formula; space group; case; functional; remark; result
Ca3SnO(110) deposited on trigonal GeO2(10-10), fit 2; -; -; ML-r2SCAN+rVV10 with HSE06 band edges; -; valence offset (film less substrate) 4.99 eV
junction between Ga0.5625Al0.4375N and Ga0.75In0.25N on a (0001) GaN substrate; -; -; ML-HSE06 + SOC; this method failed a lab check; electron barrier from the first layer into the second -1.17 eV
FrMgCrO4·6H2O; F-43m; -; ML-HSE; -; estimated band gap 4.89 eV
Zn2TeS; P3m1; neutral Zn vacancy, Zn-rich; ML-r2SCAN+rVV10; -; formation energy 1.97 eV
film of CsF(100) on BaNbO3(100); -; -; ML-r2SCAN+rVV10; this method failed a lab check; work of separation 1.64 J/m²
Y7As3Se6; P1; -; ML-r²SCAN; -; bulk modulus 60 GPa
amorphous ZnO–Ga2O3 (92.5 mol% ZnO, 7.5 mol% Ga2O3); -; -; ML-r2SCAN+rVV10; a learned potential made the glass; Young's modulus 89 GPa
amorphous SiO2/HfO2 with a mixed-oxide dipole layer (75% Ca, 25% Ta); -; -; ML-r²SCAN; "a learned potential made the glass; this method failed a lab check; the HfO2 is largely crystalline"; threshold shift -0.703 V
(211)-oriented trirutile copper(II) tantalate surface; -; from the bulk band edges; ML-r²SCAN; -; ionization energy 6.99 eV
(100)-oriented SrV9B12Mo9Rh surface; P-42m; -; ML-r²SCAN; -; surface energy 2.73 J/m²
amorphous (Al2O3)0.439(GeO2)0.388(TiO2)0.173; -; -; ML-r2SCAN+rVV10; a learned potential made the glass; Young's modulus 127 GPa
Mn3Cr(NbO4)4; Pm; -; ML-HSE; -; electronic permittivity 5.02
Fr2TeBrClF4; P21/c; -; ML-r²SCAN; -; formation energy -2.21 eV per atom
Co(0001) contact to h-BN monolayer; -; -; ML-r2SCAN+rVV10 with HSE06 band edges; this method failed a lab check; electron barrier 2.12 eV
Os2GeSi2; Pbcn; -; ML-HSE; -; estimated band gap 1.38 eV
Ca3VN3 (calcium vanadium nitride); Cmcm; O-for-N substitution; ML-HSE; further charges may be stable; transition level above valence band (+1/0) 1.27 eV